Surrogate-model predictions

Formula	Space group	System	Functional	Migration barrier [eV]
SiC	P63mc	S migration by the vacancy mechanism, 4H, on C's site, paired with a vacancy of C, charge 0	estimated DFT (r2SCAN)	4.03